Estimates, from a fitted model

For each compound: ML-estimated CTE [ppm/K]; ML-estimated melting temperature [K]; ML-estimated bulk modulus K [GPa]; ML-estimated volume per atom [Å³]; ML-estimated Debye temperature [K]
Fe3Al2(GeO4)3 5.5 1689 177 10.0 606
GeOs 8.5 1794 191 14.6 282
EuLa2IO4 12.5 2055 71 19.5 261
Pt0.21Ir0.79 6.8 2360 333 14.3 353
CsSiTc3O13 25.3 829 24.9 16.3 270
V0.92Ta0.08 8.1 2057 171 14.2 347
Mn3Si0.88Ge0.12C2 [P6_3/mmc, hexagonal] 11.8 1673 170 10.1 622
Cu0.07Ba0.93O 15.6 1841 74 21 275
Al0.37Co2.63O4 9.4 1812 229 9.2 569
Fe7B3 9.9 1728 217 9.5 585
Ba4VFeO8 12.0 1676 85 16.5 322
Mo0.02V0.98 8.2 2135 160 13.9 389
AlO 7.8 1923 127 12.2 656
ErPt2P2 11.8 1748 166 16.2 255
Co0.32Zn0.68O 10.2 1782 157 10.7 446
K4Mn3BrCl9 28.0 857 23.8 26 231
Cd0.8Mg0.2 28.9 616 46.7 21 189
V5BN2 8.4 2447 272 10.0 717
YbTe13 [Fm-3c] 17.4 754 28.7 33 145
CdCrHg2O6 13.7 972 62 15.0 218
K3Mg3B2Cl3O18 28.4 831 37.4 13.2 398
NaH8C3N4 30.3 379 12.4 9.6 346
Y2CoCu6S8 11.0 1265 73 18.2 302
PdC 10.8 1426 170 11.5 352